Machine-learning estimates, not calculations

## 4H-SiC in P63mc, Mg at a Si site paired with a Li_i interstitial
ML-predicted HSE06 results
neutral complex dissociation energy: 3.62 eV

## α-Al2O3 in R-3c, H at an interstitial site as a nearest neighbour of Ba substituting for Al
ML-predicted HSE06 results
binding energy (positive if they attract) (Fermi level at the conduction band's bottom): -0.14 eV

## Y2O3 in Ia-3, Co in interstitial configuration, q = -1, bixbyite
estimated HSE06 results
kinetic barrier to long-range diffusion: 1.21 eV

## wurtzite BeO, interstitial Re atoms, q = +3
surrogate HSE06 results
migration barrier: 2.41 eV